# ML estimates for real and hypothetical materials

Q: What does ML-r2SCAN give for the Ga-Al compound GaAl2 (space group Pnma, no. 62)?
A: The imaginary part of the interband dielectric function at 3 eV is 6.07.

Q: What does ML-r2SCAN give for Ag16Zn8Mg7Hf8La (space group P3m1, no. 156)?
A: The solar absorptivity of the opaque material is 37.3 %.